Machine-learning estimates, not calculations

According to estimated DFT-HSE06, S on C's site next to S on C's site in 4H-SiC (P63mc) (remark: shallow levels aren't counted) has a trap level Et − Ev (+4/+2) of 1.51 eV.